Estimated by a model fitted to DFT

TmIn₃(110)/Pt₃Si(101̄) stack by ML-estimated r²SCAN+rVV10 -> work of separation 3.15 J/m²
HfMo₂(110)/ThNi₂(101̄0) stack by ML-estimated r²SCAN+rVV10 -> work of separation 4.92 J/m²
P63/mmc Hf2S(0001) on Ibam SiSe2(110) by ML-estimated r²SCAN+rVV10 (remark: this method failed a lab check: work of separation) -> work of separation 2.14 J/m²
Nb₂C(011̄2) (anti-CdI2 structure) covered by Zn(0001) by ML-estimated r²SCAN+rVV10 (remark: this method has passed no lab check, and failed one on pairs that react) -> work of separation 2.85 J/m²
KErTe₂(112̄0)/ε-GaSe(0001) stack by ML-estimated r²SCAN+rVV10 -> work of separation 0.25 J/m²
YF₃(111) (β-YF3 structure) covered by Ca(001) by ML-estimated r²SCAN+rVV10 (remark: this method failed a lab check: a work of adhesion's change between two substrates) -> work of separation 1.01 J/m²
SrSn(001)/ZnSnSb₂(100) stack by ML-estimated r²SCAN+rVV10 (remark: this method failed a lab check: work of separation) -> work of separation 1.06 J/m²
P6/mmm HfB2(10-11) on Pm-3m SrMg(100) by ML-estimated r²SCAN+rVV10 -> work of separation 2.2 J/m²
Sr(101̄0)/Zn(101̄0) stack by ML-estimated r²SCAN+rVV10 -> work of separation 1.41 J/m²
R-3m LiPb(11-20) on Pnma ScAlO3(110) by ML-estimated r²SCAN+rVV10 (remark: this method failed a lab check: work of separation) -> work of separation 1.09 J/m²
Pm-3m YbPd(110) on R-3m RbErO2(0001) by ML-estimated r²SCAN+rVV10 (remark: this method failed a lab check: work of separation) -> work of separation 0.32 J/m²
R-3 Mo3Te4(11-20) on I-42m Cu2HgSiTe4(103) by ML-estimated r²SCAN+rVV10 (remark: this method failed a lab check: work of separation) -> work of separation 0.63 J/m²
C2/c Pd5B2(100) on P-3m1 Ta2C(10-10) by ML-estimated r²SCAN+rVV10 -> work of separation 4.9 J/m²
MnIr(101)/CrB₄(001) stack by ML-estimated r²SCAN+rVV10 -> work of separation 4.51 J/m²
NbSe₂(0001)/TiRe(110) stack by ML-estimated r²SCAN+rVV10 -> work of separation 2.73 J/m²
Al3Sc(111) on CoSi2(110) (fluorite structure) by ML-estimated r²SCAN+rVV10 (remark: this method has passed no lab check, and failed one on pairs that react) -> work of separation 2.78 J/m²